Estimates, from a fitted model

Table. ML-estimated lattice parameter a [nm].
La$_{0.17}$Y$_{0.83}$H$_{3}$ (Fm-3m): 0.66
Sr$_{3}$NiSb$_{2}$O$_{9}$ (P6$_{3}$/mmc): 0.549
Nd$_{1.5}$Ce$_{0.5}$C$_{2.931}$ (I-43d): 0.97
Zn$_{2}$Cu$_{0.9}$Ag$_{0.1}$Au (Fm-3m): 0.66
TiHCl (P4/nmm): 0.333
NdTl$_{2}$Ag (P4/nmm): 0.68
LiNdSn (P6$_{3}$mc): 0.522
VTa3Se6 (P6322): 0.582
SiSb4Te4 (P-3m1): 0.444
EuIn (Pm-3m): 0.410
Co$_{3}$PO$_{6}$ (R3): 0.74
Cs$_{2}$KVCl$_{6}$ (Fm-3m): 1.07
(NH$_{4}$)$_{2}$TcCl$_{6}$ (Fm-3m): 0.92
HoCd$_{2}$ (Fd-3m): 0.575
V0.28Ru0.72 (P63/mmc): 0.471
Sn$_{0.39}$Ca$_{0.61}$Se (Fm-3m): 0.517
Fe$_{5.48}$Ni$_{3.52}$S$_{8}$ (Fm-3m): 0.609
PdGe$_{3}$ (Im-3): 0.73
Au2F5 (Im-3m): 0.82
Na3S2H (R-3c): 0.619
LaSrNbNiO$_{6}$ (I4/mcm): 0.543
AgCuO (I4/mmm): 0.505
Mn$_{3}$CuO (Pm-3m): 0.393
YZrGa (P4/nmm): 0.431